Surrogate-model predictions

crystal; method; remark; work of separation [J/m²]
LaTaO4(001) [P2_1/c] with a Cu(111) [Fm-3m] overlayer; surrogate r2SCAN+rVV10; this method failed a lab check: work of separation; 0.81
Li(100) [Im-3m] with an YZn(100) [Pm-3m] overlayer; surrogate r2SCAN+rVV10; -; 1.94
P-6m2 MoC(10-10) on Pm-3m YB6(110); surrogate r2SCAN+rVV10; -; 4.45
BN(110) [F-43m] with a NbO(110) [Pm-3m] overlayer; surrogate r2SCAN+rVV10; this method failed a lab check: work of separation; 1.1
Pm-3m YbIn(100) on R-3m KLaS2(10-11); surrogate r2SCAN+rVV10; this method failed a lab check: work of separation; 0.79
HfSiO4(110) [I4_1/amd] with a PdCoO2(01-15) [R-3m] overlayer; surrogate r2SCAN+rVV10; this method failed a lab check: work of separation; 1.04
P-421c Pd4S(110) on R-3m LiCoO2(0001); surrogate r2SCAN+rVV10; this method failed a lab check: work of separation; 1.32
CdSe(100) [F-43m] with a Fe(110) [Im-3m] overlayer; surrogate r2SCAN+rVV10; this method failed a lab check: work of separation; 1.91
ZrRh3(111) [Pm-3m] with a FePt(001) [P4/mmm] overlayer; surrogate r2SCAN+rVV10; -; 4.48
R32 Ni3Se2(10-11) on P21/m ZrSe3(001); surrogate r2SCAN+rVV10; this method failed a lab check: work of separation; 0.38
W(110) on top of diamond-type C(001); surrogate r2SCAN+rVV10; this method failed its lab check; 4.12
Fm-3m ScS(100) on F-43m BN(110); surrogate r2SCAN+rVV10; this method failed a lab check: work of separation; 1.47
In(101) [I4/mmm] with a RuAl(110) [Pm-3m] overlayer; surrogate r2SCAN+rVV10; -; 2.6
Fm-3m YH2(111) on P-3m1 Tm2O2S(0001); surrogate r2SCAN+rVV10; this method failed a lab check: work of separation; 2.22
InSb(100) [F-43m] with a HfMo2(111) [Fd-3m] overlayer; surrogate r2SCAN+rVV10; this method failed a lab check: work of separation; 3.15
TiIr3(110) [Pm-3m] with a VTc(111) [Pm-3m] overlayer; surrogate r2SCAN+rVV10; -; 6.18
FeNi(001) [P4/mmm] with a V6C5(0001) [P3_112] overlayer; surrogate r2SCAN+rVV10; -; 5.42
Ca2PI(10-14) [R-3m] with a WP2(021) [Cmc2_1] overlayer; surrogate r2SCAN+rVV10; this method failed a lab check: work of separation; 0.91
P63/mmc TaS2(0001) on Pm-3m CuAu3(100); surrogate r2SCAN+rVV10; -; 1.5
Y(0001) on top of SnO2(100); surrogate r2SCAN+rVV10; this method failed a lab check: a work of adhesion's change between two substrates; 5.9
LaN(100) [Fm-3m] with an Al(100) [Fm-3m] overlayer; surrogate r2SCAN+rVV10; this method failed a lab check: work of separation; 1.36
Re(0001) [P6_3/mmc] with a Cr3Si(111) [Pm-3n] overlayer; surrogate r2SCAN+rVV10; -; 5.33
Pa-3 PdAs2(100) on Imma NiFe2O4(100) [spinel (110)]; surrogate r2SCAN+rVV10; this method failed a lab check: work of separation; 1.21
PbF2(110) [Fm-3m] with a PrMg2(110) [Fd-3m] overlayer; surrogate r2SCAN+rVV10; this method failed a lab check: work of separation; 2.55
Pm-3m HoHg(110) on Pnma BaI2(001); surrogate r2SCAN+rVV10; this method failed a lab check: work of separation; 0.78
SrHCl(001) [P4/nmm] with a NaBr(100) [Fm-3m] overlayer; surrogate r2SCAN+rVV10; -; 0.52
ScN(100) [Fm-3m] with a ZrO2(100) [Pca2_1] overlayer; surrogate r2SCAN+rVV10; -; 1.78
Ga(010) on V2C(110) (ζ-Fe2N structure); surrogate r2SCAN+rVV10; this method has passed no lab check, and failed one on pairs that react; 3.29
Hf(0001) [P6_3/mmc] with a PdCoO2(01-12) [R-3m] overlayer; surrogate r2SCAN+rVV10; -; 4.56
OsAl2(110) [I4/mmm] with an YP(100) [Fm-3m] overlayer; surrogate r2SCAN+rVV10; this method failed a lab check: work of separation; 1.96
ScAl3C3(0001) [P6_3/mmc] with a HfH2(101) [I4/mmm] overlayer; surrogate r2SCAN+rVV10; this method failed a lab check: work of separation; 1.46
GeF2(101) [P2_12_12_1] with a Ga2O3(10-11) [R-3c] overlayer; surrogate r2SCAN+rVV10; -; 1.32